1. BaPt2In2(100) slab (space group Pnma, #62): ML-r2SCAN work function Φ 2.74 eV
2. TeO2-SiO2-GeO2 glass (31 mol% SiO2 and 18 mol% GeO2, balance TeO2): ML-r2SCAN (remark: a learned potential made the glass) zero-frequency dielectric constant 11.2
3. diamond(110)–V3Pt interface: ML-r²SCAN with HSE06 band edges (remark: this method failed a lab check) electron Schottky barrier 4.19 eV
4. InAlP2(110)–Re interface: ML-r2SCAN specific interfacial energy 1.27 J/m²